| crystal | symmetry | functional | result |
|---|---|---|---|
| LiGa2(OH)6Cl | No. 193 | ML-r2SCAN+rVV10 | mean phonon frequency 862 cm-1 |
| SnB6 | No. 166 | ML-DFT (r2SCAN) | ρ 4.14 g cm⁻³ |